Estimates for ideal, clean interfaces

We ran ML-predicted r²SCAN+rVV10 on the Pm$\bar{3}$m BaMoO$_{3}$ (111)/Pm$\bar{3}$m BaNbO$_{3}$ (100) interface and found that its work of separation is 2.51 J/m².
We ran ML-predicted r²SCAN+rVV10 on the Pm$\bar{3}$m LaSn$_{3}$ (110)/Pm$\bar{3}$m CoAl (110) interface and found that its work of separation is 2.31 J/m².